crystal & theory & remark & electron barrier [eV] \\
\hline
Fm-3m Ag(111) on R-3 ZnPtF6(01-12) & ML-r2SCAN+rVV10 with HSE06 band edges & this method failed a lab check & 0.8 \\
cubic YPt3(110)/rhombohedral RbLuS2(0001) & ML-r2SCAN+rVV10 with HSE06 band edges & this method failed a lab check & 2.8 \\
tetragonal TiAlN2(001) [rock salt (100)]/chalcopyrite CaGeN2(001) & ML-r2SCAN+rVV10 with HSE06 band edges & this method failed a lab check & 1.8 \\
P6/mmm ScB2(0001) on Aea2 Si2CN4(100) & ML-r2SCAN+rVV10 with HSE06 band edges & this method failed a lab check & 2.5 \\
Fm-3m ScS(100) on P-3m1 SnSe2(0001) & ML-r2SCAN+rVV10 with HSE06 band edges & this method failed a lab check & 0.1 \\
cubic ScB12(110)/orthorhombic BaSiO3(001) & ML-r2SCAN+rVV10 with HSE06 band edges & this method failed a lab check & 1.4 \\
fcc Pt(110)/sulvanite-type Cu3VSe4(110), coincidence cell 2 & ML-r2SCAN+rVV10 with HSE06 band edges & this method failed a lab check & 0.8 \\
hexagonal NbSe2(0001)/SiO2(001) [P41212] & ML-r2SCAN+rVV10 with HSE06 band edges & this method failed a lab check & 3.4 \\
cubic ScAl3(111)/cubic Cs2PtCl6(100), coincidence cell 2 & ML-r2SCAN+rVV10 with HSE06 band edges & this method failed a lab check & 1.0 \\
cubic ZrN(100)/rhombohedral Ba2BiSbO6(11-20) & ML-r2SCAN+rVV10 with HSE06 band edges & this method failed a lab check & 0.6 \\
AlB2-type YSi2(10-11)/rock-salt KF(100) & ML-r2SCAN+rVV10 with HSE06 band edges & this method failed a lab check & 2.3 \\
hexagonal Ru(0001)/monoclinic SrGa4O7(110) & ML-r2SCAN+rVV10 with HSE06 band edges & this method failed a lab check & 1.0 \\
orthorhombic YGe(111)/monoclinic Ga2O3(100), coincidence cell 2 & ML-r2SCAN+rVV10 with HSE06 band edges & this method failed a lab check & 0.0 \\
tetragonal Zr2Ni(110)/TiO2(101) [P42/mnm] & ML-r2SCAN+rVV10 with HSE06 band edges & this method failed a lab check & 0.4 \\
cubic FeNi3(110)/tetragonal HfO2(100) & ML-r2SCAN+rVV10 with HSE06 band edges & this method failed a lab check & 2.4 \\
hexagonal Ti2AlC(0001)/cubic ScNiBi(100) & ML-r2SCAN+rVV10 with HSE06 band edges & this method failed a lab check & 0.2 \\